Estimates from a network trained on simulations (not first-principles results)

ML-r²SCAN run on Ga₄In [C2/m] finished: resistivity ρ at 300 K = 20 uOhm cm